Al0.4375Ga0.5625Sb/MgS0.5625Te0.4375 on GaAs0.3125Sb0.6875(001)
functional: ML-HSE06 with spin–orbit coupling
predicted Eg(Al0.4375Ga0.5625Sb): 1.08 eV

interface of GaAsSb (Sb fraction 0.8125) with InAlAs (In fraction 0.875), coherently strained to (001)-oriented GaAs
functional: ML-HSE06 with spin–orbit coupling
predicted Eg(GaAs0.1875Sb0.8125): 0.56 eV

interface of GaAsSb (Sb fraction 0.5625) with In0.125Al0.625Ga0.25As0.1875Sb0.8125, coherently strained to (110)-oriented In0.625Al0.375P
functional: ML-HSE06 with spin–orbit coupling
predicted Eg(GaAs0.4375Sb0.5625): 0.73 eV

interface of ZnSeTe (Te fraction 0.6875) with AlAs, coherently strained to (001)-oriented InP
functional: ML-HSE06 with spin–orbit coupling
predicted Eg(ZnSe0.3125Te0.6875): 1.79 eV

interface of In0.3125Al0.4375Ga0.25As with AlP, coherently strained to (001)-oriented AlP
functional: ML-HSE06 with spin–orbit coupling
predicted Eg(In0.3125Al0.4375Ga0.25As): 1.31 eV

interface of GaSb with Zn0.5625Cd0.3125Mg0.125Se, coherently strained to (001)-oriented InP
functional: ML-HSE06 with spin–orbit coupling
predicted Eg(GaSb): 0.67 eV

interface of GaAs with InAlP (In fraction 0.25), coherently strained to (110)-oriented GaAs0.34P0.66
functional: ML-HSE06 with spin–orbit coupling
predicted Eg(GaAs): 1.35 eV

In0.875Al0.125P/In0.5Al0.375Ga0.125As on InAs0.6875P0.3125(110)
functional: ML-HSE06 with spin–orbit coupling
predicted Eg(In0.875Al0.125P): 1.13 eV

In0.75Al0.25As/In0.25Al0.625Ga0.125As0.375Sb0.625 on InP(110)
functional: ML-HSE06 with spin–orbit coupling
predicted Eg(In0.75Al0.25As): 0.91 eV

Si0.15625Ge0.84375/Ge0.90625Sn0.09375 on Ge(001)
functional: ML-HSE06 with spin–orbit coupling
predicted Eg(Si0.15625Ge0.84375): 0.81 eV

interface of AlGaSb (Al fraction 0.4375) with In0.875Ga0.125As0.5625P0.4375, coherently strained to (001)-oriented In0.65Ga0.35As
functional: ML-HSE06 with spin–orbit coupling
predicted Eg(Al0.4375Ga0.5625Sb): 0.97 eV

CdSe0.6875Te0.3125/ZnTe on InP(110)
functional: ML-HSE06 with spin–orbit coupling
predicted Eg(CdSe0.6875Te0.3125): 1.04 eV